{"compound": "amorphous SiO2/HfO2 with an oxide layer of 75% Ba and 25% Bi", "method": "ML-r2SCAN", "remark": "a learned potential made the glass; this method failed a lab check; the HfO2 is largely crystalline", "ΔVt [V]": -1.297}
{"compound": "a-SiO2/a-HfO2 interface with Ca–Li oxide interlayer (cation ratio 75:25)", "method": "ML-r2SCAN", "remark": "a learned potential made the glass; this method failed a lab check; the HfO2 is largely crystalline", "ΔVt [V]": -0.874}
{"compound": "amorphous SiO2/HfO2 with an oxide layer of 50% Ac and 50% Nd", "method": "ML-r2SCAN", "remark": "a learned potential made the glass; this method failed a lab check; the HfO2 is largely crystalline", "ΔVt [V]": -0.600}
{"compound": "a-SiO2/a-HfO2 interface with Cs–Pm oxide interlayer (cation ratio 75:25)", "method": "ML-r2SCAN", "remark": "a learned potential made the glass; this method failed a lab check; the HfO2 is largely crystalline", "ΔVt [V]": -1.821}
{"compound": "a-SiO2/a-HfO2 interface with C–Lu oxide interlayer (cation ratio 50:50)", "method": "ML-r2SCAN", "remark": "a learned potential made the glass; this method failed a lab check; the HfO2 is largely crystalline", "ΔVt [V]": -0.326}
{"compound": "a-SiO2/a-HfO2 interface with Ta–Yb oxide interlayer (cation ratio 75:25)", "method": "ML-r2SCAN", "remark": "a learned potential made the glass; this method failed a lab check; the HfO2 is largely crystalline", "ΔVt [V]": -0.117}
{"compound": "a-SiO2/a-HfO2 interface with Ta–Be oxide interlayer (cation ratio 75:25)", "method": "ML-r2SCAN", "remark": "a learned potential made the glass; this method failed a lab check; the HfO2 is largely crystalline", "ΔVt [V]": -0.067}
{"compound": "amorphous SiO2/HfO2 with an oxide layer of Sm, at 3.6×10¹⁴ cations/cm²", "method": "ML-r2SCAN", "remark": "a learned potential made the glass; this method failed a lab check; the HfO2 is largely crystalline", "ΔVt [V]": -0.492}
{"compound": "a-SiO2/a-HfO2 interface with Ho–In oxide interlayer (cation ratio 75:25)", "method": "ML-r2SCAN", "remark": "a learned potential made the glass; this method failed a lab check; the HfO2 is largely crystalline", "ΔVt [V]": -0.281}
{"compound": "a-SiO2/a-HfO2 interface with Tl–Tm oxide interlayer (cation ratio 75:25)", "method": "ML-r2SCAN", "remark": "a learned potential made the glass; this method failed a lab check; the HfO2 is largely crystalline", "ΔVt [V]": -0.980}
{"compound": "amorphous SiO2/HfO2 interface with 10.9×10¹⁴ cations per cm² (50% In, 50% Ho) added as an oxide layer", "method": "ML-r2SCAN", "remark": "a learned potential made the glass; this method failed a lab check; the HfO2 is largely crystalline", "ΔVt [V]": -0.222}
{"compound": "a-SiO2/a-HfO2 interface with C–Ti oxide interlayer (cation ratio 75:25)", "method": "ML-r2SCAN", "remark": "a learned potential made the glass; this method failed a lab check; the HfO2 is largely crystalline", "ΔVt [V]": -0.407}
{"compound": "a-SiO2/a-HfO2 interface with Na–Ga oxide interlayer (cation ratio 75:25)", "method": "ML-r2SCAN", "remark": "a learned potential made the glass; this method failed a lab check; the HfO2 is largely crystalline", "ΔVt [V]": -1.212}
{"compound": "amorphous SiO2/HfO2 with an oxide layer of 75% Lu and 25% Sr", "method": "ML-r2SCAN", "remark": "a learned potential made the glass; this method failed a lab check; the HfO2 is largely crystalline", "ΔVt [V]": -0.497}
{"compound": "a-SiO2/a-HfO2 interface with Po–Cs oxide interlayer (cation ratio 75:25)", "method": "ML-r2SCAN", "remark": "a learned potential made the glass; this method failed a lab check; the HfO2 is largely crystalline", "ΔVt [V]": -1.267}
{"compound": "amorphous SiO2/HfO2 with an oxide layer of 50% Ra and 50% Sc", "method": "ML-r2SCAN", "remark": "a learned potential made the glass; this method failed a lab check; the HfO2 is largely crystalline", "ΔVt [V]": -0.701}
{"compound": "amorphous SiO2/HfO2 with an oxide layer of S", "method": "ML-r2SCAN", "remark": "a learned potential made the glass; this method failed a lab check; the HfO2 is largely crystalline", "ΔVt [V]": -0.776}
{"compound": "amorphous SiO2/HfO2 with an oxide layer of 75% Sc and 25% Sm", "method": "ML-r2SCAN", "remark": "a learned potential made the glass; this method failed a lab check; the HfO2 is largely crystalline", "ΔVt [V]": -0.225}
{"compound": "amorphous SiO2/HfO2 with an oxide layer of 75% Tb and 25% Sn", "method": "ML-r2SCAN", "remark": "a learned potential made the glass; this method failed a lab check; the HfO2 is largely crystalline", "ΔVt [V]": -0.333}
{"compound": "amorphous SiO2/HfO2 with an oxide layer of 75% Ga and 25% Y", "method": "ML-r2SCAN", "remark": "a learned potential made the glass; this method failed a lab check; the HfO2 is largely crystalline", "ΔVt [V]": -0.034}
{"compound": "a-SiO2/a-HfO2 interface with Eu–Ho oxide interlayer (cation ratio 50:50)", "method": "ML-r2SCAN", "remark": "a learned potential made the glass; this method failed a lab check; the HfO2 is largely crystalline", "ΔVt [V]": -0.395}
{"compound": "a-SiO2/a-HfO2 interface with Lu–Ta oxide interlayer (cation ratio 75:25)", "method": "ML-r2SCAN", "remark": "a learned potential made the glass; this method failed a lab check; the HfO2 is largely crystalline", "ΔVt [V]": -0.140}
{"compound": "a-SiO2/a-HfO2 interface with Y–Dy oxide interlayer (cation ratio 75:25)", "method": "ML-r2SCAN", "remark": "a learned potential made the glass; this method failed a lab check; the HfO2 is largely crystalline", "ΔVt [V]": -0.390}
{"compound": "a-SiO2/a-HfO2 interface with Lu–Tm oxide interlayer (cation ratio 50:50)", "method": "ML-r2SCAN", "remark": "a learned potential made the glass; this method failed a lab check; the HfO2 is largely crystalline", "ΔVt [V]": -0.239}